Estimates, from a fitted model

# ML-estimated bandgap [eV]; ML-estimated static dielectric constant; ML-estimated compression modulus [GPa]; ML-estimated coefficient of thermal conductivity [W/(m K)]
Ba1.95Zn0.05NiSO6 | 3.96 10.9 80 2.44
AgBi3Br0.06Cl1.94O4 | 2.54 29.4 50 0.67
tetragonal Rb1.56Ni2.05Ge5.95O16 (space group I4/m) | 3.73 7.7 81 3.01
CuGeSO | 2.10 10.4 45.3 3.11
CaAs2.25Sb0.75 | 0.69 23.8 43.5 1.14
YInS3 | 2.13 14.5 59 1.87
SrLa2Si3O10 | 6.81 11.1 106 1.87
LaMnSeO | 1.53 19.5 70 2.88
ordered Te0.5S0.5Sn | 0.65 36.0 35.4 0.81
As3.04Cd2P0.96SiSn | 1.14 14.2 68 2.21
Ba2.25Eu0.75Se4 | 1.14 15.0 45.3 0.79
Na2.94K0.06Sb | 1.13 12.5 21.3 1.58
PbTaO2Br | 1.76 40.5 66 2.87
CaMo0.95W0.05O3 | 0.67 20.7 172 4.54
Cr0.92Mo0.08O2 | 0.89 20.9 225 8.6
Na12Ag6Ge7Se9S14 | 2.32 9.7 30.7 0.490
PtSSi | 1.49 18.8 178 13.4
Tl3NbO4 | 2.95 17.4 25.1 1.09
Rb2NaVBr6 | 2.15 6.7 16.8 0.69
BaCo0.91Ni0.09S2 | 0.86 15.6 49.8 1.10
Rh0.01Co0.99As2 | 0.45 35.8 145 11.0
YVS2O8 | 2.78 9.2 51 2.49
Gd3WO6Br3 | 3.40 17.1 89 1.32
Ge3As0.02P0.98AlTe6 (space group R-3m) | 0.74 41.9 32.7 0.91